Cr3 O16 Rb8 Se1 (P1, No. 1), (001)-oriented surface, from the bulk band edges by ML-HSE06 → electron affinity 2.04 eV
Au(001) on SrMoO4(112) (scheelite structure) by ML-r2SCAN+rVV10 (remark: this method failed a lab check) → Young–Dupré contact angle 126 °
Mg4 Pt15 Sb1 (P4/mmm, No. 123), neutral V_Mg, Mg-rich by ML-r2SCAN → variation of the total magnetic moment 0.00 Bohr magnetons
Ga1 Ni4 Pd1 (C2/m, No. 12) by ML-r2SCAN → worst-axis ρ0λ 10.9 ×10⁻¹⁶ Ω m²
Sr3Cu2 (P4/mbm) by ML-r2SCAN → largest atomic magnetic moment 0.054 Bohr magnetons
Ge2 Se1 Te1 (R3m, No. 160), V_Ge, at the defect's most favorable μ limit by ML-r2SCAN+rVV10 with HSE06 band edges (remark: further charges may be stable) → formation energy E_f of the defect with charge 0 for a Fermi level at the top of the valence band -0.02 eV
Cu1 Ga1 Te4 Zn2 (I-42m, No. 121), neutral V_Zn, Zn-rich by ML-r2SCAN+rVV10 → unrelaxed defect formation energy 1.90 eV
Al1 As1 Mn1 O5 (P21/c, No. 14), absolute temperature 300 K by ML-r2SCAN+U → lattice component of thermal conductivity (κl) 5.4 W/(m K)
Ir1 Mg3 (Pmmn, No. 59) by ML-r2SCAN → vF,rms 6.60 ×10⁵ m/s
As3 Lu1 Zr2 (P-3m1, No. 164) by ML-r2SCAN → mean sound velocity vm 3.30 km s⁻¹
Al1 Au2 Ti1 Y3 Zn2 (Amm2, No. 38) by ML-r2SCAN → 44 component of the elastic stiffness tensor in Voigt notation 44.2 GPa
F6 K1 Mg1 Mn1 (C2/c, No. 15) by ML-r2SCAN+U shifted to the HSE06 gap → birefringence Δn at long wavelengths 0.044
La1 O2 Zn1 (C2/m, No. 12) by ML-r2SCAN shifted to the HSE06 gap → refractive index at a wavelength of 589 nm 2.45
Co1 La1 Si1 (P-1, No. 2) by ML-r2SCAN+rVV10 → DOS at EF 0.460 per eV per atom
Co4 Mg1 Sc2 Zn1 (Amm2, No. 38) by ML-r2SCAN → magnetic energy difference ΔE = E_other − EFM (lowest-energy other order) 3 meV per magnetic atom
YPt3P (I4mm) by ML-r2SCAN → resistivity–mean free path product (ρλ) 17.0 ×10⁻¹⁶ Ω m²
Al4 Sr1 (Imma, No. 74) by ML-r2SCAN → lowest free-carrier plasma energy 3.81 eV
NaTi2AgAs2O10 (C2/c) by ML-r2SCAN shifted to the HSE06 gap → predicted absorption edge offset above Eg 0.106 eV
Ca1 In3 Rh2 Ti10 (I4/mcm, No. 140) by ML-r2SCAN → DOS at EF 0.74 per eV per atom
Bi1 Co1 F8 V1 (P4/mmm, No. 123) by ML-r2SCAN → magnon band width 9.5 meV
Au2 Ba1 Nb1 S4 (I222, No. 23) by ML-r2SCAN → volume 25.8 Å^3/atom
Al1 N1 O1 Sr1 (P63mc, No. 186) by ML-r2SCAN shifted to the HSE06 gap → Abbe number Vd 26.8
Ni8 Np4 O24 Te1 W1 (P-1, No. 2) by ML-r2SCAN → magnetic energy difference ΔE = E_other − EFM (lowest-energy other order) -7 meV per magnetic atom
As1 Ga1 O1 Sr1 (P63mc, No. 186) by ML-r2SCAN → phonon contribution to the static permittivity 5.2